Estimates for ideal, clean interfaces

## AgCuS (010) [Cmcm]/Si3Ge (110) [P-4m2] [diamond structure (100)] stack
surrogate r2SCAN+rVV10 results
work of separation: 1.77 J/m²

## Li (110)/RhSi (001) interface
surrogate r2SCAN+rVV10 results
remark: this method has passed no lab check, and failed one on pairs that react
work of separation: 2.27 J/m²

## ScGe (001) [Cmcm]/ZrSi2 (001) [Cmcm] stack
surrogate r2SCAN+rVV10 results
work of separation: 2.03 J/m²

## Co2Si (101) [Pnma]/TiRu (111) [Pm-3m] stack
surrogate r2SCAN+rVV10 results
work of separation: 4.7 J/m²

## Pd (001)/PdCoO2 (01−11) interface
surrogate r2SCAN+rVV10 results
remark: this method has passed no lab check, and failed one on pairs that react
work of separation: 2.11 J/m²

## P63/mmc Sr(10-10) on Fm-3m TaN(100)
surrogate r2SCAN+rVV10 results
work of separation: 1.08 J/m²

## TaP (103) [I41md]/Sb2Te3 (0001) [R-3m] stack
surrogate r2SCAN+rVV10 results
remark: this method failed a lab check: work of separation
work of separation: 0.55 J/m²

## Cmcm Nb2B3(010) on R3m BaTiO3(11-20)
surrogate r2SCAN+rVV10 results
remark: this method failed a lab check: work of separation
work of separation: 2.04 J/m²

## P-3m1 TiSe2(0001) on Fm-3m Ag(111)
surrogate r2SCAN+rVV10 results
work of separation: 1.05 J/m²

## Bi2Ir2O7 (100) [Fd-3m]/Mo3Ga (110) [Pm-3n] stack
surrogate r2SCAN+rVV10 results
work of separation: 3.85 J/m²

## ThN (111) [Fm-3m]/W2C (101) [Pbcn] stack
surrogate r2SCAN+rVV10 results
work of separation: 3.91 J/m²

## YSi (111) [Cmcm]/NiSb2 (110) [Pnnm] stack
surrogate r2SCAN+rVV10 results
work of separation: 2.18 J/m²